Every entry in this file is a machine-learned estimate of what the listed functional would return, not a calculated or measured result. Some random noise has been added.

Here the binding energy (drop in energy from two distant neutral defects to one neutral pair) for a complex of interstitial Sc and substitutional P on the Zr site at nearest-neighbour separation in Hf0.5Zr0.5O2 in hafnia's polar orthorhombic form, with Hf and Zr in alternate (001) planes is given by surrogate HSE06 as about 3.47 eV.
This section concerns one N atom in an interstitial position at the interface that Si(110) forms with ZrSi2 (remark: an idealized interface), whose segregation energy (dopant energy at the best interface site minus that inside the semiconductor) in surrogate r2SCAN is -2.1 eV.
Here the binding energy (neutral pair relative to its separate neutral parts, positive if bound) for the Ru_i defect with C at an interstitial site as its nearest neighbour in silicon is given by surrogate HSE06 as 1.35 eV.
This section concerns La occupying one Ge site with Ru occupying one Ge site as its nearest neighbour in SiGe, ordered as zinc blende (the real alloy is random), whose pair stabilization energy (energy saved by combining two neutral defects into a neutral complex) in surrogate HSE06 is 0.9 eV.
Result for an interstitial Co atom paired with one C atom in an interstitial position at nearest-neighbour distance in Si (Fd-3m), surrogate HSE06 level, binding energy (separated minus paired, all defects neutral): about 1.55 eV.
Surrogate HSE06 | Ge with interstitial B sitting right next to the Cr-on-Ge substitution (remark: all defects neutral) | defect-defect binding energy | 2.60 eV
Question: For H at an interstitial site at the junction of WSi2 and Ge(001) (remark: an idealized interface), what is the segregation energy (energy change on moving the dopant from inside the semiconductor to its most stable interface site) in surrogate r2SCAN? Answer: -1.02 eV.
With exchange and correlation described by surrogate HSE06, the binding energy (cost of moving the two defects far apart, all species neutral) for a single Ag atom replacing Ge in the first coordination shell of Fe at an interstitial site in SiGe is about 1.5 eV.
With exchange and correlation described by surrogate r2SCAN, the impurity-modified work of separation for Na(110) in contact with TiSi2(001) (C54 structure) across an interface containing an amount of C equivalent to 1.50 ML (remark: not checked against measurements) is 1.02 J/m².
If surrogate r2SCAN+rVV10 is used for Cu(001) on rhombohedral oxyfluoride-type YOF(0001) with 10.7 atoms of S per square nanometre trapped beneath the film (remark: this method failed a lab check: a work of adhesion's change between two substrates), the resulting relaxed work of adhesion is 0.5 J/m².
At the surrogate r2SCAN level, the best-site segregation energy for P occupying one Si site placed at the Ru-on-Si(111) interface (remark: an idealized interface) is -0.6 eV.
For Na(110) deposited over 10.1 Al atoms per square nanometre on ZrO2(111) (baddeleyite structure) (remark: this method failed a lab check: a work of adhesion's change between two substrates), the relaxed work of separation expected from surrogate r2SCAN+rVV10 is about 0.91 J/m2.
The surrogate HSE06 functional places the association energy (energy released on pairing, with all species neutral) for substitutional Br on the O site adjacent to Ag at an interstitial site in polar orthorhombic HfO2 at 0.14 eV.
As for a defect pair in HfO2 (Pca21) with an extra Li atom between lattice sites next to an interstitial O atom, the binding energy (energy released when two neutral defects form a neutral pair) with surrogate HSE06 comes out at about 2.72 eV.
Surrogate HSE06 predicts the binding energy (drop in energy from two distant neutral defects to one neutral pair) for the first-neighbour pair formed by a substitutional O atom and one Na atom in an interstitial position in Si (Fd-3m) to be 1.6 eV.
Our surrogate HSE06 estimate of the neutral binding energy (referenced to the two isolated neutral defects, positive if pairing is favoured) for the 1NN complex of one Au atom adsorbed on the sheet with a single Fe adatom in monolayer MoSe2 is about 1.5 eV.
